Estimated by a model fitted to DFT

Compound	Space group	System	Functional	Remark	(3+/2+) charge transition level above the VBM [eV]
β-gallium(III) oxide	C2/m	complex formed by a Zr atom occupying a Ga lattice site and a Mo atom occupying a Ga lattice site	estimated HSE	shallow levels aren't counted	1.7